A fitted model's guesses for possibly hypothetical materials:

Ir(001) deposited on NaCl(001) / ML-r2SCAN+rVV10 with HSE06 band edges / electron barrier 3.17 eV
Fe(110) on YF3(010) (β-YF3 structure) / ML-r2SCAN+rVV10 with HSE06 band edges / electron barrier 3.59 eV
Pb(111) deposited on MoO3(100) / ML-r2SCAN+rVV10 with HSE06 band edges / electron barrier 0.42 eV
W(110) on La2O3(0001) (A-type sesquioxide structure) / ML-r2SCAN+rVV10 with HSE06 band edges / electron barrier 1.45 eV